Surrogate-model predictions

We ran surrogate HSE06 on Ca on Hf's site next to Fe on Hf's site in monoclinic HfO2 and found that its E_B (neutral) is 0.72 eV.